Output of a DFT surrogate for known or invented materials.

Calculations on C9H7FeO4 (P-1) with ML-r2SCAN, quasi-harmonic to first order yield a mean linear thermal expansion at 300 K by r2SCAN of 18.1 10⁻⁶/K.
With ML-r2SCAN, we obtain for LuSbSe4 (I41/amd) a mean linear thermal expansion at 300 K of 10.6 ppm/K.
With ML-r2SCAN+rVV10, quasi-harmonic to first order, we obtain for Al2As3In (Cc) a mean linear thermal expansion at 300 K by r2SCAN of 4.6 10⁻⁶/K.
Calculations on CuO2Sr (R-3m) with ML-r2SCAN+U yield a mean linear thermal expansion at 300 K of 7.3 ppm/K.
With ML-r2SCAN, quasi-harmonic to first order, we obtain for NiRuTi (Pnma) a mean linear thermal expansion at 300 K by r2SCAN of 8.7 10⁻⁶/K.
With ML-r2SCAN, quasi-harmonic to first order, we obtain for ScNiGaC (P4/nmm) a mean linear thermal expansion at 300 K by r2SCAN of 9.9 10⁻⁶/K.
Calculations on Y6GeSe3S2 (C2/m) with ML-r2SCAN+rVV10, quasi-harmonic to first order yield a mean linear thermal expansion at 300 K by r2SCAN of 11.0 10⁻⁶/K.
With ML-r2SCAN, quasi-harmonic to first order, we obtain for Sc4NiCu2Al (R-3m) a mean linear thermal expansion at 300 K by r2SCAN of 12.7 10⁻⁶/K.